ML-r²SCAN+rVV10 gives R-3m Bi(0001) on I4/mmm ZrAl3(101) (remark: this method failed a lab check) an interface separation energy of 1.29 J/m2. ML-r²SCAN+rVV10 predicts that hexagonal Lu (10-10)/TiO2 (110) (P4_2/mnm) (remark: this method failed a lab check) has an interface separation energy of 3.52 J/m2. ML-r²SCAN+rVV10 predicts that cubic Ba2MgWO6 (100)/tetragonal Na2HgO2 (001) (remark: this method failed a lab check) has an interface separation energy of 1.57 J/m2. ML-r²SCAN+rVV10 predicts that I4/mmm Bi2O2Se(101) on I4/mcm CuAl2(110) (remark: this method failed a lab check) has an interface separation energy of 1.41 J/m2. ML-r²SCAN+rVV10 predicts that rhombohedral Ti5Al2C3 (0001)/monoclinic Y2SiO5 (10-1) (remark: this method failed a lab check) has an interface separation energy of 1.89 J/m2. ML-r²SCAN+rVV10 gives tetragonal MgGeP2 (110)/orthorhombic CuSbS2 (001) (remark: this method failed a lab check) an interface separation energy of 0.76 J/m2. ML-r²SCAN+rVV10 gives Fm-3m Ar(100) on P-4m2 AlInP2(100) [zincblende (110)], fit 2 (remark: this method failed a lab check) an interface separation energy of 0.12 J/m2. ML-r²SCAN+rVV10 gives monoclinic BiO2 (11-1)/orthorhombic PbCl2 (100) (remark: this method failed a lab check) an interface separation energy of 0.67 J/m2. ML-r²SCAN+rVV10 gives cubic NbN (100)/hexagonal Ti (0001) (remark: this method failed a lab check) an interface separation energy of 4.11 J/m2. ML-r²SCAN+rVV10 predicts that Pnma PtSi(101) on Fm-3m PbS(100) (remark: this method failed a lab check) has an interface separation energy of 1.10 J/m2. ML-r²SCAN+rVV10 gives hexagonal Ti2AlC (0001)/TiO2 (110) (P4_2/mnm) (remark: this method failed a lab check) an interface separation energy of 3.32 J/m2. ML-r²SCAN+rVV10 gives orthorhombic BiVO4 (010)/orthorhombic Ag3AsS4 (010) (remark: this method failed a lab check) an interface separation energy of 0.40 J/m2. ML-r²SCAN+rVV10 predicts that Fm-3m NbN(100) on P42/mnm SnO2(100), fit 2 (remark: this method failed a lab check) has an interface separation energy of 2.55 J/m2. ML-r²SCAN+rVV10 predicts that cubic Al (111)/cubic RbF (100) (remark: this method failed a lab check) has an interface separation energy of 0.34 J/m2. ML-r²SCAN+rVV10 gives cubic GdSb (100)/orthorhombic MoO3 (100) (remark: this method failed a lab check) an interface separation energy of 1.05 J/m2. ML-r²SCAN+rVV10 predicts that P-3m1 ZrTe2(0001) on P6/mmm TiB2(10-11) (remark: this method failed a lab check) has an interface separation energy of 0.79 J/m2. ML-r²SCAN+rVV10 gives cubic Li (110)/rhombohedral RbLaO2 (0001) (remark: this method failed a lab check) an interface separation energy of 0.15 J/m2. ML-r²SCAN+rVV10 predicts that C2/m NbSb2(10-1) on F-43m LiZnP(110) (remark: this method failed a lab check) has an interface separation energy of 0.60 J/m2. ML-r²SCAN+rVV10 predicts that tetragonal TiSb2 (101)/cubic Li2S (110), lattice match 2 (remark: this method failed a lab check) has an interface separation energy of 0.59 J/m2. ML-r²SCAN+rVV10 gives W (110) (Im-3m)/rhombohedral KPrO2 (10-14) (remark: this method failed a lab check) an interface separation energy of 1.26 J/m2. ML-r²SCAN+rVV10 gives cubic LiCl (100)/orthorhombic Rh2O3 (100) (remark: this method failed a lab check) an interface separation energy of 1.30 J/m2. ML-r²SCAN+rVV10 predicts that hexagonal MoS2 (0001)/tetragonal PdSe (110) (remark: this method failed a lab check) has an interface separation energy of 0.29 J/m2. ML-r²SCAN+rVV10 predicts that Pm-3n Nb3Pt(100) on Fm-3m BaO(100) (remark: this method failed a lab check) has an interface separation energy of 1.80 J/m2. ML-r²SCAN+rVV10 predicts that orthorhombic AlInN2 (100) [wurtzite (11-20)]/orthorhombic BaSiN2 (010) (remark: this method failed a lab check) has an interface separation energy of 1.01 J/m2.